glassy W0.53B0.37Ta0.1 by ML-DFT-r2SCAN (remark: a learned potential made the glass; the modulus is about 15% above a fully relaxed glass's) -> Young's modulus E 299 GPa